Machine-learning estimates, not calculations

With ML-HSE06, we obtain for Mo on Hf's site next to a vacancy of Hf in polar orthorhombic HfO2 a binding energy (positive if they attract) (between neutral defects) of 3.55 eV. With surrogate HSE06, we obtain for the nearest-neighbour configuration of substitutional O on the Si site and Mg at a site normally held by C in 4H-SiC [P63mc] a binding energy in the neutral charge state of 4.27 eV. Calculations on Ba on the Al site paired with Mg at an Al site in α-Al2O3 with ML-HSE06 yield a binding energy (attraction positive) for Ba_Al(-1) + Mg_Al(-1) → Ba_Al–Mg_Al(-2) of -0.36 eV.